Estimates for ideal, clean interfaces

Q: What does ML-predicted r2SCAN+rVV10 give for P4/mmm TiAl(101) on Pm-3m LaPb3(110)?
A: The interfacial work of separation is 1.84 J/m².